| Compound | Space group | Case | Functional | Remark | Result |
|---|---|---|---|---|---|
| Mg2MnF6 | P-31m | - | ML-r²SCAN | - | hole effective mass m_p* 16.8 m_e |
| Mg6MnSe8 | Fm-3m | - | ML-r2SCAN+U | - | predicted E_gap 0.46 eV |
| cobalt (0001) bonded to zirconium nitride (001) | - | - | ML-r2SCAN+rVV10 | this method failed a lab check | work of separation W_sep 2.95 J m-2 |
| Mn1 Tb6 Te2 | P-62m, hexagonal | - | ML-r2SCAN+rVV10 | - | intraband plasma frequency 1.75 eV |
| Mg1 Se3 Ti2 | P63/mmc, hexagonal | interchange of one Mg atom and one Ti atom, charge: 0 | ML-r²SCAN | - | total energy change on exchanging the positions of two nearby atoms 0.85 eV |
| Ce1 O6 Sr1 Ti1 Tl1 | P4/nmm, tetragonal | - | ML-PBE0 | without LO-TO splitting | highest Γ-point phonon frequency 780 1/cm |
| Cmcm NiB(110) on Pm-3m SrTiO3(100) | - | - | ML-r2SCAN+rVV10 | this method failed a lab check | work of separation W_sep 1.66 J m-2 |
| HoMg (111)/tungsten trioxide (001) | - | - | ML-r2SCAN+rVV10 | this method failed a lab check | work of separation W_sep 4.19 J m-2 |
| amorphous Zr13.4Al12.3La11.6O62.7 | - | - | ML-r2SCAN+rVV10 | a learned potential made the glass | volumetric mass density 5.14 g/cm3 |
| Ge2 Li1 (0001) surface | P6222, hexagonal | - | ML-r²SCAN | - | specific surface energy 0.54 J m-2 |
| Be1 Mn1 O2 | Pca21, orthorhombic | - | ML-r2SCAN+U | without LO-TO splitting | highest Γ-point phonon frequency 787 1/cm |
| NaLi3TiTeSe3 | P212121 | - | ML-r2SCAN+rVV10 | - | enthalpy of formation -1.26 eV/atom |
| Ba3 La1 P3 (100) surface | P213, cubic | from the bulk band edges | ML-r2SCAN+rVV10 | - | ionization potential (IP) 3.06 eV |
| amorphous germanium-arsenic-sulfur (24 at.% Ge, 12 at.% As and 64 at.% S) | - | - | an ML model of a learned potential | - | volumetric mass density 2.61 g/cm3 |
| Ca2 Cu3 Si1 | P63/mmc, hexagonal | - | ML-r²SCAN | - | predicted E_gap 0.00 eV |
| Cs1 S2 Tm1 (01-18) surface | R-3m, rhombohedral | from the bulk band edges | ML-r2SCAN+rVV10 | 4f levels left out | ionization potential (IP) 4.50 eV |
| C2 O4 Rb2 (111) surface | Pbam, orthorhombic | from the bulk band edges | ML-HSE06 | - | ionization potential (IP) 6.18 eV |
| amorphous Si23.6Al14.4O48.3N13.6 | - | - | ML-r2SCAN+rVV10 | a learned potential made the glass | Young's modulus 126 GPa |
| Ba2 O10 S1 Sb2 | Pbca, orthorhombic | - | ML-HSE06 | - | ε_inf 3.14 |
| amorphous iron-cobalt-boron (80 at.% Fe, 7 at.% Co and 13 at.% B) | - | - | ML-r²SCAN | a learned potential made the glass | formation energy per atom 0.06 eV/atom |
| Y2SnTe4 | C2/m | (100) surface | ML-r²SCAN | - | ionization potential (IP) 4.78 eV |
| Au1 Ga1 Ir1 (110) surface | Pmmm, orthorhombic | - | ML-r²SCAN | - | specific surface energy 1.28 J m-2 |
| In0.6875Al0.1875Ga0.125As/In0.4375Ga0.5625As on InP(001) | - | - | ML-HSE06 with spin–orbit coupling | this method failed a lab check | conduction band offset E_c(second layer) − E_c(first layer) -0.10 eV |
| La2CoPdO6 | P-1 | - | ML-r2SCAN+U | - | bulk modulus B_0 164 GPa |